ML-r2SCAN gives WSe3O9 in Cc (remark: without LO-TO splitting) a highest Γ-point phonon frequency of 1012 1/cm.
ML-r2SCAN predicts that Mg5Zn6Hg4Pt10 in P-62m has an estimated band gap of 0.00 eV.
ML-r²SCAN with HSE06 band edges gives the point defect Cr_Ge in ordered Ge0.25Si0.75O2 in P3221 (remark: further charges may be stable) an acceptor ionization energy (1-/0) of 5.04 eV.
ML-r²SCAN+rVV10 gives a-Mg26Si41H33 (mass density 2.288 g cm⁻³) (remark: a learned potential made the glass) a formation energy per atom of 0.03 eV/atom.
ML-PBE0 gives As8Ca23IrO32 in Pmmm an estimated band gap of 1.87 eV.
ML-r2SCAN predicts that Al2WN4 in P4122 has a shear elastic modulus of 148 GPa.
ML-r2SCAN predicts that ScZr2B2N2 in R-3m has a bulk elastic modulus of 241 GPa.
ML-r2SCAN predicts that the (100) face of AlSbTe in Pnma has an ionization energy of 5.16 eV.
ML-r²SCAN+rVV10 with HSE06 band edges predicts that β-Mo2N(101)/cubic Mg2Ge(111) (remark: this method failed a lab check) has a φBn of 0.07 eV.
ML-r2SCAN gives the (11-23) face of Na4Ta3NbO12 in R-3m a surface energy of 1.21 J m-2.
ML-r²SCAN+rVV10 predicts that the rock salt-structured NbC(110)/Be(0001) interface (remark: this method failed a lab check) has an interfacial work of separation of 3.63 J m-2.
ML-r2SCAN gives Co77Ni13P10 metallic glass (remark: a learned potential made the glass) a formation energy per atom of 0.01 eV/atom.